Surrogate-model predictions for known or invented materials.

La(111) on ZrO2(−111) (baddeleyite structure) / ML-r²SCAN+rVV10 (remark: this method failed a lab check) / work of separation 1.7 J/m²
Bi(0001) in contact with Pt-terminated delafossite-type PtCoO2(0001) / ML-r²SCAN+rVV10 (remark: this method failed a lab check) / work of separation 2.8 J/m²
Re(0001) on Si-ended W5Si3(110) (W5Si3 structure) / ML-r²SCAN+rVV10 (remark: this method failed a lab check) / work of separation 4.3 J/m²
Sc(0001) on Ti-ended Ti2AlN(0001) (211 MAX structure) / ML-r²SCAN+rVV10 (remark: this method failed a lab check) / work of separation 3.6 J/m²
Tl(0001) in contact with Sr-terminated orthorhombic perovskite-type SrZrO3(010) / ML-r²SCAN+rVV10 (remark: this method failed a lab check) / work of separation 0.6 J/m²
Al3Sc(111) in contact with calcium hexaboride-type YB6(111) / ML-r²SCAN+rVV10 (remark: this method failed a lab check) / work of separation 1.8 J/m²
Pt(001) on Ta2C(0001) (anti-CdI2 structure) / ML-r²SCAN+rVV10 (remark: this method failed a lab check) / work of separation 6.4 J/m²
Fe(110) on SrMoO4(001) (scheelite structure) / ML-r²SCAN+rVV10 (remark: this method failed a lab check) / work of separation 1.2 J/m²
NiAl(110) in contact with calcite-type CaCO3(10−14) / ML-r²SCAN+rVV10 (remark: this method failed a lab check) / work of separation 0.6 J/m²
Cu3Au(111) in contact with β-NaFeO2-type LiGaO2(100) / ML-r²SCAN+rVV10 (remark: this method failed a lab check) / work of separation 1.6 J/m²
Pb(001) on N-ended Ta2N(0001) (ε-Fe2N structure) / ML-r²SCAN+rVV10 (remark: this method failed a lab check) / work of separation 0.8 J/m²
Bi(0001) in contact with C40-type VSi2(11−21) / ML-r²SCAN+rVV10 (remark: this method failed a lab check) / work of separation 0.9 J/m²
Ga(010) in contact with In2O3(11−20) (corundum type) / ML-r²SCAN+rVV10 (remark: this method failed a lab check) / work of separation 1.6 J/m²
Ru(0001) in contact with β-YF3-type YF3(010) / ML-r²SCAN+rVV10 (remark: this method failed a lab check) / work of separation 0.5 J/m²
Ta(110) in contact with Ca-terminated orthorhombic perovskite-type CaZrO3(010) / ML-r²SCAN+rVV10 (remark: this method failed a lab check) / work of separation 1.6 J/m²
W(110) on In2O3(0001) (corundum structure) / ML-r²SCAN+rVV10 (remark: this method failed a lab check) / work of separation 2.0 J/m²